Approximate values from a learned model (not simulated directly).

According to ML-r2SCAN, MnAlAsPd₂ [Fm3̄m, no. 225] has an interband contribution to ε2 at 5 eV of 7.26. According to ML-r2SCAN, Zn₄Mg₅ [C2/m, no. 12] has a second-order elastic constant C66 of 29.7 GPa. According to ML-r2SCAN, Au₉Sc₁₀Zr₂Mg₃ [Cmmm, no. 65] has an ωp,min of 1.76 eV. At the ML-r2SCAN level, YSb₅O₁₂ [R3̄m, no. 166] shows a net magnetic moment μ of 0.000 μB per atom. At the ML-r2SCAN level, Fe₃GeMo₅Pt₃ [Pm, no. 6] shows an interband contribution to ε2 at 1 eV of 56. At the ML-r2SCAN level, TeZnIn2Sc [I-4m2] shows a wavelength of the reflectance dip of 479 nm. According to ML-r2SCAN, AlIr₂TaY [I4̄m2, no. 119] has an interband contribution to ε2 at 0.75 eV of 42.1. At the ML-r2SCAN level, Pd₆Bi₂AgGa [P1, no. 1] shows a lowest plasmon energy of 11.6 eV. At the ML-r2SCAN level, Ti3Cu2Al7 [R-3m] shows an interband contribution to ε2 at 0.5 eV of 54. At the ML-r2SCAN level, Sc₃InO₆ [Cm, no. 8] shows a ⟨ωph⟩ of 360 cm-1. According to ML-r2SCAN, Ba2RhPt3Zn4 [P-4m2] has a maximum plasma frequency of 3.90 eV. At the ML-GW (G₀W₀@r2SCAN) level, Li₂CaSrP₂ [P3̄m1, no. 164] shows a predicted spin-orbit-corrected direct band-gap energy of 2.73 eV.